# A fitted model's guesses for materials that may not exist

[ML-r²SCAN+rVV10] film of KZnF3(100) on cubic TaN(100) (remark: this method failed a lab check): work of separation = 1.57 J/m²
[ML-r²SCAN+rVV10] film of DyH2(111) on CuS2(100) (remark: this method failed a lab check): work of separation = 2.80 J/m²
[ML-r²SCAN+rVV10] R-3c InF3(01-12) on Pnma PbCl2(001) (remark: this method failed a lab check): work of separation = 0.57 J/m²
[ML-r²SCAN+rVV10] film of NiAs(10-10) on SrMg2As2(0001) (remark: this method failed a lab check): work of separation = 0.85 J/m²
[ML-r²SCAN+rVV10] I-42d MgGeP2(110) on C2/c LaNbO4(010) (remark: this method failed a lab check): work of separation = 0.86 J/m²
[ML-r²SCAN+rVV10] film of SrO(100) on AgInSe2(101) (remark: this method failed a lab check): work of separation = 0.53 J/m²
[ML-r²SCAN+rVV10] film of Ge(110) on GaSb(100), coincidence cell 4 (remark: this method failed a lab check): work of separation = 1.40 J/m²
[ML-r²SCAN+rVV10] film of LiBr(100) on NbAu2(10-10) (remark: this method failed a lab check): work of separation = 1.19 J/m²
[ML-r²SCAN+rVV10] R-3c Al2O3(0001) on Pnnm OsSb2(110), fit 3 (remark: this method failed a lab check): work of separation = 0.59 J/m²
[ML-r²SCAN+rVV10] film of Ga4GeO8(20-1) on AlInAs2(100) [zincblende (110)] (remark: this method failed a lab check): work of separation = 0.80 J/m²
[ML-r²SCAN+rVV10] film of As2Se3(010) on Ba4Ta2O9(0001), coincidence cell 2 (remark: this method failed a lab check): work of separation = 0.31 J/m²
[ML-r²SCAN+rVV10] film of NiSb2(010) on CaGe2O5(10-1) (remark: this method failed a lab check): work of separation = 0.76 J/m²
[ML-r²SCAN+rVV10] film of Re(10-10) on PdCoO2(01-12) (remark: this method failed a lab check): work of separation = 3.25 J/m²
[ML-r²SCAN+rVV10] film of GdSb(100) on PdSi(111), coincidence cell 2 (remark: this method failed a lab check): work of separation = 1.73 J/m²
[ML-r²SCAN+rVV10] film of SrZnO2(001) on PtCoO2(0001) (remark: this method failed a lab check): work of separation = 3.16 J/m²
[ML-r²SCAN+rVV10] I4/mmm NbPd3(001) on C2221 BaNb2O6(021) (remark: this method failed a lab check): work of separation = 1.62 J/m²
[ML-r²SCAN+rVV10] film of Th3N4(0001) on hexagonal CdSe(0001)A (remark: this method failed a lab check): work of separation = 0.84 J/m²
[ML-r²SCAN+rVV10] film of Be(0001) on In(001) (remark: this method failed a lab check): work of separation = 1.44 J/m²
[ML-r²SCAN+rVV10] film of K(110) on GdNbO4(010) (remark: this method failed a lab check): work of separation = 0.47 J/m²
[ML-r²SCAN+rVV10] R32 Ni3Se2(01-12) on P63/mmc Tl(0001) (remark: this method failed a lab check): work of separation = 1.15 J/m²
[ML-r²SCAN+rVV10] film of TiW(100) [bcc (100)] on CaF2(111), coincidence cell 2 (remark: this method failed a lab check): work of separation = 0.73 J/m²
[ML-r²SCAN+rVV10] F-43m ZnSe(110) on Ia-3 Gd2O3(110) (remark: this method failed a lab check): work of separation = 1.14 J/m²
[ML-r²SCAN+rVV10] film of KZnF3(100) on body-centered cubic W(110) (remark: this method failed a lab check): work of separation = 1.43 J/m²
[ML-r²SCAN+rVV10] film of Cu3TaSe4(110) on Ge(110), coincidence cell 2 (remark: this method failed a lab check): work of separation = 0.87 J/m²